a-Be₀.₈Ca₀.₂O on top of SiGe₃ by ML-r²SCAN with hybrid band edges (remark: a learned potential made the glass; this method failed a lab check) => CBO (barrier for electrons) 3.22 eV
a-Al₀.₈Ta₀.₂O₁.₇ on top of Si by ML-r²SCAN with hybrid band edges (remark: a learned potential made the glass; this method failed a lab check) => CBO (barrier for electrons) 1.32 eV